These calculated values have been blurred a little, so none is exact.

Approximate HSE06 puts the binding energy E_b (neutral pair from neutral constituents, positive if bound) for a complex of a silicon substitutional on zinc and an indium substitutional on zinc (SiZn–InZn) in wurtzite zinc(II) oxide (P63mc) at -1.2 eV.
Using approximate HSE06, we find that the change in the band discontinuities (Si0.75Ge0.25 minus silicon) for the O interstitial at the interface between Si0.75Ge0.25 and the Si(001) substrate (1.69 x 10^14 cm^-2) (remark: the alloy is an ordered stand-in; a nearly equal site gives another shift) is 0.09 eV.
Modelling interfacial Sc occupying Al or Ga lattice sites in the Al0.25Ga0.75N/GaN(0001) heterostructure (2.85 x 10^14 cm^-2) with approximate r²SCAN, one finds that the shift in band alignment of Al0.25Ga0.75N with respect to GaN is 0.0 eV.
Our approximate r2SCAN+rVV10 with HSE06 band edges estimate of the CBO (film relative to the substrate) for InNbO4(110) (P2/c) deposited on PbS(110) (Fm-3m) is about 0.8 eV.
Property: work of separation; system: P4/nmm Bi2OS2(001) on F-43m AlSb(100); approximate r2SCAN+rVV10 value: about 0.0 J m⁻².
Applied to vacancy-mediated fluorine diffusion on the oxygen sublattice in bixbyite scandium(III) oxide (Ia-3, charge state +3) (remark: The guest and the vacancy have formal charges of one sign, so they may repel, and be kept together only by the definition), approximate r²SCAN gives the 3D migration barrier as 1.11 eV.
The approximate r²SCAN metastable triple donor level (3+/2+) above E_v for In on Zn's site next to a vacancy of O in wurtzite ZnO (P63mc) is about -0.63 eV.
Applied to the Al0.25Ga0.75N/GaN(0001) heterostructure with an interfacial N atom replaced by O (0.95 x 10^14 cm^-2), approximate r²SCAN gives the segregation energy E_seg from the Al0.25Ga0.75N interior as 0.0 eV.
We consider iridium in ruthenium at 900 K, for which the approximate r²SCAN E_seg,min is -0.2 eV.
